Approximate values: calculated results with some random noise added.

Result for palladium interstitial migration in zinc-blende boron nitride (q=0), approximate r2SCAN level, 3D migration energy barrier Em: about 2.67 eV.
With the approximate r2SCAN+rVV10 with HSE06 band edges functional, the electron barrier from the substrate into the film for the RuSi(110)/RbDyS2(10-11) heterointerface (remark: 4f levels left out) works out to -0.54 eV.
Approximate PBE0 | a sulfur-on-oxygen substitution (S(O)) in α-quartz silica (remark: at or just beyond a band edge in HSE06) | trap level Et − Ev (0/−) | about 8.55 eV
As for the WSe2(0001)/MgBr2(0001) heterointerface, the electron barrier from the substrate into the film with approximate r2SCAN+rVV10 with HSE06 band edges comes out at -1.53 eV.
Question: For a lanthanum-on-hafnium substitution (La(Hf)) in hafnium silicate (I41/amd, tetragonal), what is the trap level Et − Ev (+/0) in approximate PBE0? Answer: about 0.97 eV.
The approximate r2SCAN value of the ideal work of separation with unrelaxed surfaces for LuTi/HfO2 (remark: a learned potential made the glass) is 5.03 J/m2.
Going by approximate HSE06, the metastable trap level Et − Ev (3+/2+) for As on N's site next to Cd on Ga's site in wurtzite GaN (P63mc) (remark: As_N–Cd_Ga(+3) can rearrange into a lower defect; As_N–Cd_Ga can rearrange into a lower defect) should be 0.9 eV.
Approximate HSE06 trap depth Ec − Et (+/0) for the complex formed by a silicon monovacancy and a boron-on-carbon substitution (V(Si)–B(C)) in 3C-silicon carbide (F-43m, cubic) (remark: B_C–v_Si(+1) can rearrange into a lower defect; B_C–v_Si(0) can rearrange into a lower defect): 1.98 eV.
The approximate PBE0 result for the trap level Et − Ev (0/−) of the complex formed by a lanthanum-on-hafnium substitution and a barium-on-hafnium substitution (La(Hf)–Ba(Hf)) in monoclinic hafnium oxide (P21/c, monoclinic) (remark: the host may rearrange around Ba_Hf–La_Hf(0); the host may rearrange around Ba_Hf–La_Hf(-1)) is about 1.24 eV.
For the upper-bound migration barrier for 3D percolation for Fe migration by the interstitial mechanism in GaN (P63mc, wurtzite, charge +1, unpaired electrons: 3), the approximate r2SCAN value is about 1.68 eV.
The entry for vacancy-assisted diffusion of substitutional gold on rhodium sites in rhodium records the approximate r2SCAN diffusion activation energy as 3.99 eV.
The approximate r2SCAN+rVV10 W_sep for I-42m V3S(110) on Pm-3m RuAl(100) is about 4.5 J/m2.
